Output of a DFT surrogate for known or invented materials (not first-principles results)

When Nd$_8$Cr$_7$OsO$_{24}$ (P$\bar{1}$, triclinic) is calculated with ML-r²SCAN+U, the transverse contraction ratio is 0.303. When Ti2VPd (P42/mmc) is calculated with ML-DFT (r2SCAN), the transverse contraction ratio is 0.300. When KRh2As2 (I4/mmm) is calculated with ML-DFT (r2SCAN), the transverse contraction ratio is 0.254. We ran ML-DFT (r2SCAN) on La2Cu2Mg (Cmmm) and found that its transverse contraction ratio is 0.351.